Task: estimate the ML-r2SCAN+rVV10 with HSE06 band edges result for the K2NiF4-type Ba$_2$ZrS$_4$(001)/orthorhombic Li$_2$PdO$_2$(001) interface.
Answer: valence band step from Li$_2$PdO$_2$ to Ba$_2$ZrS$_4$ 0.28 eV

Q: What does ML-r2SCAN+rVV10 with HSE06 band edges give for Pnma GeS(100) on P63mc AlN(10-10)?
A: The valence band step from AlN to GeS is 2.00 eV.

Task: estimate the ML-r2SCAN+rVV10 with HSE06 band edges result for the cubic NaCl(100)/rhombohedral Al$_2$O$_3$(0001) interface.
Answer: valence band step from Al$_2$O$_3$ to NaCl -0.28 eV

Task: estimate the ML-r2SCAN+rVV10 with HSE06 band edges result for the tetragonal MgF$_2$(100)/chalcopyrite CuBS$_2$(110) interface.
Answer: valence band step from CuBS$_2$ to MgF$_2$ -5.64 eV

Q: What does ML-r2SCAN+rVV10 with HSE06 band edges give for the orthorhombic YAlO$_3$(100)/TiO$_2$(101) (I4$_1$/amd) interface?
A: The valence band step from TiO$_2$ to YAlO$_3$ is -0.01 eV.

Q: What does ML-r2SCAN+rVV10 with HSE06 band edges give for the tetragonal BaTe$_2$(100)/rhombohedral SrCN$_2$(11$\bar{2}$0) interface?
A: The valence band step from SrCN$_2$ to BaTe$_2$ is 1.85 eV.

Task: estimate the ML-r2SCAN+rVV10 with HSE06 band edges result for the rhombohedral Sb$_2$Te$_3$(0001)/cubic BaSnO$_3$(100) interface.
Answer: valence band step from BaSnO$_3$ to Sb$_2$Te$_3$ 1.60 eV

Q: What does ML-r2SCAN+rVV10 with HSE06 band edges give for the trigonal MgBe$_2$N$_2$(0001)/orthorhombic CaSc$_2$O$_4$(101) interface?
A: The valence band step from CaSc$_2$O$_4$ to MgBe$_2$N$_2$ is 2.01 eV.

Task: estimate the ML-r2SCAN+rVV10 with HSE06 band edges result for the α-Li$_2$O(111)/α-Li$_3$N(10$\bar{1}$0) interface.
Answer: valence band step from Li$_3$N to Li$_2$O -2.23 eV

Q: What does ML-r2SCAN+rVV10 with HSE06 band edges give for Fm-3m PbS(100) on I-42d CdSnAs2(100)?
A: The valence band step from CdSnAs$_2$ to PbS is -0.02 eV.

Q: What does ML-r2SCAN+rVV10 with HSE06 band edges give for the cubic C(100)/orthorhombic RuP$_2$(101) interface?
A: The valence band step from RuP$_2$ to C is -0.39 eV.

Q: What does ML-r2SCAN+rVV10 with HSE06 band edges give for the cubic CaS(100)/cubic RuGe(100) interface?
A: The valence band step from RuGe to CaS is -1.68 eV.